Estimated by a model fitted to DFT

orthorhombic Co₂Si(101) grown on orthorhombic PtSi(101) by ML-estimated r2SCAN+rVV10 => work of separation (WoS) 4.17 J m⁻²
orthorhombic CaCl₂(010) grown on 4H SiC(101̄0) by ML-estimated r2SCAN+rVV10 => work of separation (WoS) 0.87 J m⁻²
I4/mmm TiGa3(101) on P63/mmc V2AlC(0001) by ML-estimated r2SCAN+rVV10 => work of separation (WoS) 4.13 J m⁻²
cubic YP(100) grown on fcc Th(111) by ML-estimated r2SCAN+rVV10 => work of separation (WoS) 1.6 J m⁻²